Machine-learning estimates, not calculations

Crystal	Space group	Case	Functional	Migration barrier [eV]
diamond-cubic Ge	Fd-3m	migration of the P_Ge–V_Ge pair, doubly negative	surrogate r²SCAN	1.17
bulk 2H-WSe2	P6_3/mmc	copper hopping between interstitial positions, singly positive	surrogate r²SCAN	0.66